Hint: CuS2Si has an ML-estimated workfunction of 6.28 eV.